Machine-learning estimates, not calculations

Within ML-predicted r2SCAN+rVV10, cubic Ni (110) on top of tetragonal AlInAs2 (112) [zincblende (110)] (remark: this method failed a lab check: work of separation) is found to have a work of interfacial separation of 2.96 J/m2. Within ML-predicted r2SCAN+rVV10, cubic ScSe (100) on top of trigonal MgBr2 (0001) (remark: this method failed a lab check: work of separation) is found to have a work of interfacial separation of 0.28 J/m2. Within ML-predicted r2SCAN+rVV10, tetragonal Pd4Se (110) on top of cubic CeO2 (110) (remark: this method failed a lab check: work of separation) is found to have a work of interfacial separation of 1.64 J/m2. cubic YbIn (110) on top of rhombohedral MoB2 (10-11) was studied in ML-predicted r2SCAN+rVV10, where its work of interfacial separation equals 3.12 J/m2. cubic Rh (100) on top of orthorhombic Rh2S3 (100) was studied in ML-predicted r2SCAN+rVV10 (remark: this method failed a lab check: work of separation), where its work of interfacial separation equals 2.87 J/m2. Fm-3m Ag(111) on P63/mcm Mn5Ge3(10-10) was studied in ML-predicted r2SCAN+rVV10, where its work of interfacial separation equals 1.91 J/m2. Within ML-predicted r2SCAN+rVV10, the Pb (001)–VC (110) (rock salt type) interface (remark: this method has passed no lab check, and failed one on pairs that react) is found to have a work of separation (WoS) of 1.74 J/m2. cubic NdZn (110) on top of monoclinic Pt5Se4 (001) was studied in ML-predicted r2SCAN+rVV10, where its work of interfacial separation equals 2.46 J/m2. orthorhombic CoB (001) on top of orthorhombic Cu3PSe4 (110) was studied in ML-predicted r2SCAN+rVV10 (remark: this method failed a lab check: work of separation), where its work of interfacial separation equals 2.14 J/m2. cubic Nb3Al2C (100) on top of orthorhombic ZnSiN2 (010) was studied in ML-predicted r2SCAN+rVV10 (remark: this method failed a lab check: work of separation), where its work of interfacial separation equals 2.86 J/m2. Fm-3m CoSi2(110) on F-43m GaN(110) was studied in ML-predicted r2SCAN+rVV10 (remark: this method failed a lab check: work of separation), where its work of interfacial separation equals 2.22 J/m2. Within ML-predicted r2SCAN+rVV10, W (110) [Im-3m] on top of rhombohedral RbDyO2 (10-14) (remark: this method failed a lab check: work of separation) is found to have a work of interfacial separation of 1.33 J/m2. Within ML-predicted r2SCAN+rVV10, cubic FeRh (110) on top of tetragonal NbP (001) is found to have a work of interfacial separation of 4 J/m2. Within ML-predicted r2SCAN+rVV10, cubic Nb3Ge (110) on top of hexagonal WSe2 (0001) (remark: this method failed a lab check: work of separation) is found to have a work of interfacial separation of 1.05 J/m2. P63/mmc La(0001) on P6/mmm BaAg5(11-21) was studied in ML-predicted r2SCAN+rVV10, where its work of interfacial separation equals 1.83 J/m2. Fd-3m LaPt2(110) on Pnma LaScO3(100) was studied in ML-predicted r2SCAN+rVV10 (remark: this method failed a lab check: work of separation), where its work of interfacial separation equals 1.64 J/m2. orthorhombic W2C (010) on top of orthorhombic GeF2 (101) was studied in ML-predicted r2SCAN+rVV10 (remark: this method failed a lab check: work of separation), where its work of interfacial separation equals 2.24 J/m2. Within ML-predicted r2SCAN+rVV10, Fm-3m YSb(100) on P21/c Pd7Se2(001) is found to have a work of interfacial separation of 1.9 J/m2. Within ML-predicted r2SCAN+rVV10, tetragonal InGaP2 (112) [zincblende (110)] on top of cubic Rb2PtCl6 (110) is found to have a work of interfacial separation of 0.32 J/m2. Within ML-predicted r2SCAN+rVV10, Be(0001) on GaPO4(01−12) (berlinite structure) (remark: this method failed a lab check: a work of adhesion's change between two substrates) is found to have a work of separation (WoS) of 1.24 J/m2. Within ML-predicted r2SCAN+rVV10, cubic YPd3 (110) on top of cubic LuRh2 (100) is found to have a work of interfacial separation of 3.65 J/m2. Within ML-predicted r2SCAN+rVV10, orthorhombic Sr3As4 (110) on top of monoclinic GaTe (20-1) is found to have a work of interfacial separation of 0.35 J/m2. Within ML-predicted r2SCAN+rVV10, the Hf (0001)–MgO (110) (rock salt type) interface (remark: this method failed a lab check: a work of adhesion's change between two substrates) is found to have a work of separation (WoS) of 2.3 J/m2. hexagonal Ti (10-11) on top of cubic TiN (100) was studied in ML-predicted r2SCAN+rVV10, where its work of interfacial separation equals 3.47 J/m2. Within ML-predicted r2SCAN+rVV10, cubic Co3O4 (111) on top of hexagonal MoS2 (0001) is found to have a work of interfacial separation of 0.95 J/m2. Within ML-predicted r2SCAN+rVV10, orthorhombic YSi (010) on top of cubic YNi2 (110) is found to have a work of interfacial separation of 2.68 J/m2. Within ML-predicted r2SCAN+rVV10, cubic LiZn (110) on top of tetragonal ZrS (001) is found to have a work of interfacial separation of 0.92 J/m2. Within ML-predicted r2SCAN+rVV10, F-43m BP(110) on I-42d CuAlSe2(110) is found to have a work of interfacial separation of 1.19 J/m2. Within ML-predicted r2SCAN+rVV10, Fm-3m Al(100) on I-42d CuGaS2(110) (remark: this method failed a lab check: work of separation) is found to have a work of interfacial separation of 0.91 J/m2. cubic SrMg (111) on top of cubic Ag (111) was studied in ML-predicted r2SCAN+rVV10, where its work of interfacial separation equals 1.74 J/m2. I41/amd Sn(100) on P-62m TaN(10-10) was studied in ML-predicted r2SCAN+rVV10, where its work of interfacial separation equals 2.46 J/m2. hexagonal TiSe (10-10) on top of trigonal CdAs2O6 (10-10) was studied in ML-predicted r2SCAN+rVV10 (remark: this method failed a lab check: work of separation), where its work of interfacial separation equals 2.9 J/m2.